Machine-learning estimates for possibly hypothetical materials (not first-principles results):

Task: estimate the ML-r2SCAN+rVV10 shifted to the HSE06 gap result for C14H15Cl2NS (P-1).
Answer: direct absorption onset at α = 10 μm⁻¹ 4.52 eV

Task: estimate the ML-r2SCAN+U shifted to the HSE06 gap result for BaYCo4Cu5O11 (Pmm2).
Answer: direct absorption onset at α = 10 μm⁻¹ 2.87 eV

Task: estimate the ML-r2SCAN+U shifted to the HSE06 gap result for Ba15Sm2Ta7Mo7O46 (P-1).
Answer: direct absorption onset at α = 10 μm⁻¹ 3.09 eV

Task: estimate the ML-r2SCAN+U shifted to the HSE06 gap result for BaSr4Cr2BF16 (P-1).
Answer: direct absorption onset at α = 10 μm⁻¹ 7.91 eV